Output of a DFT surrogate for possibly hypothetical materials (not simulated directly):

According to ML-DFT-r2SCAN, the O impurity in Cu at T = 700 K has a free energy of segregation to grain boundaries of -0.8 eV.

According to ML-r2SCAN+rVV10, quasi-harmonic to first order, TlSCl3 (P21/m) has a mean linear thermal expansion at 300 K by r2SCAN of 35 10⁻⁶/K.

According to ML-r2SCAN+rVV10 with HSE06 band edges, Cd(0001)/monolayer Bi$_2$Se$_3$ (remark: this method failed a lab check) has an electron barrier of -0.9 eV.

According to ML-DFT-r2SCAN, Ta$_{10}$Ga$_6$C (P$\bar{3}$1m) has a formation energy of -0.4 eV/atom.

According to ML-DFT-r2SCAN, Li$_2$Ta$_4$O$_{11}$ (C2/c) has a bulk modulus of 148 GPa.

According to ML-DFT-r2SCAN, the (112) surface of Mg$_2$TiTaO$_5$N (P1) has a surface energy of 1.4 J/m2.

According to ML-r2SCAN+U, BaCaNi$_4$As$_4$O$_{16}$ (P$\bar{6}$m2) has an electron effective mass of 0.4 m_e.

According to ML-DFT-r2SCAN, the Ni impurity in Rh at T = 750 K has a free energy of segregation to grain boundaries of -0.2 eV.

According to ML-r2SCAN+rVV10, a-Hf-Y-Zr-O-N (cation ratio Hf:Y:Zr = 74:20:6, N/(N+O) = 0.2) (remark: a learned potential made the glass) has a formation energy of -3.3 eV/atom.

According to ML-r2SCAN with HSE06 band edges, the interface between CuAl and 4H-SiC(000$\bar{1}$) (remark: this method failed a lab check) has an electron barrier of 2.5 eV.

At the ML-r2SCAN+rVV10 with HSE06 band edges level, Re(0001) on CaTiO3(001) (orthorhombic perovskite structure) shows an electron barrier of 0.2 eV.

According to ML-r2SCAN with hybrid band edges, a film of amorphous In$_{0.9}$Nd$_{0.1}$O$_{0.91}$N$_{0.39}$ on GaN (remark: a learned potential made the glass; this method failed a lab check; 4f levels left out) has an electron barrier of -1.4 eV.